A fitted model's guesses for known or invented materials

## MgPt4Zn5 [C2/m]
ML-r2SCAN meta-GGA results
unscreened plasma energy (minimum over polarisation directions): 5.43 eV

## F-43m ZnSe(100) on I4/mmm K2MgH4(001)
ML-r²SCAN+rVV10 results
d_min (film–substrate): 1.70 Å